Estimates for ideal, clean interfaces

estimated r²SCAN+rVV10 predicts that a SiO2(100) (P4_32_12)/trigonal SrMg2As2(0001) stack has a work per unit area to separate the interface into two free surfaces of 2.7 J m⁻². estimated r²SCAN+rVV10 predicts that a hexagonal SrAg5(10-10)/hexagonal Mg(0001) stack has a work per unit area to separate the interface into two free surfaces of 1.6 J m⁻². estimated r²SCAN+rVV10 predicts that a mullite-type Bi2Al4O9(010)/hexagonal CaP(10-10) stack has a work per unit area to separate the interface into two free surfaces of 1.5 J m⁻². estimated r²SCAN+rVV10 predicts that a half-Heusler YPtSb(100)/orthorhombic P(010) stack has a work per unit area to separate the interface into two free surfaces of 1 J m⁻². estimated r²SCAN+rVV10 gives a hexagonal Sr(10-11)/α-CaF2(111) stack (remark: this method failed a lab check: work of separation) a work per unit area to separate the interface into two free surfaces of 0.4 J m⁻². estimated r²SCAN+rVV10 gives an orthorhombic AuSn4(001)/cubic CsPbF3(100) stack (remark: this method failed a lab check: work of separation) a work per unit area to separate the interface into two free surfaces of 0.4 J m⁻². estimated r²SCAN+rVV10 predicts that Fm-3m YH2(111) on Pm-3m Sr3SnO(100) has a work per unit area to separate the interface into two free surfaces of 1 J m⁻². estimated r²SCAN+rVV10 gives a tetragonal BaS3(100)/trigonal CaZn2P2(0001) stack a work per unit area to separate the interface into two free surfaces of 0.6 J m⁻².